{"compound": "PbAs2Te4", "space_group": "Pnma", "system": "temperature: 300", "method": "ML-r2SCAN+rVV10", "r2SCAN-BTE orientationally averaged lattice thermal conductivity at 300 K in the isotopically pure limit [W/(m K)]": 0.59}